Machine-learning estimates, not calculations

I4/mcm Hf2Si(001) on Fm-3m ThGe(100) by estimated r2SCAN+rVV10 -> work of separation W_sep 3.1 J/m²
trigonal HfTe2(0001) on top of rhombohedral RbTmO2(0001) by estimated r2SCAN+rVV10 (remark: this method failed a lab check: work of separation) -> work of separation W_sep 0.4 J/m²